Estimates, from a fitted model

ML-estimated melting temperature T_m [K]:
InGa2Sb3: 858
Pt₁₇Sn₄: 1638
Ba₃Tl₂O₆: 1533
VC₂: 2381
EuGdO₃: 2418
Zn(LaS2)2: 1668
NaGaS₂ (Pna2₁, #33): 1167
Dy26Ru8Pb9 (P4/mbm): 1434
B₁₀H₄N₄S₄: 770
YbNb₂: 1627
YRu: 1854
CsTb₂Na₃Te₅: 1340
Rh3Ge: 1650
Eu₀.₃S₀.₇Cu (P6₃/mmc, #194): 1336
CaCu₄Ag: 1168
ErSi₃: 1396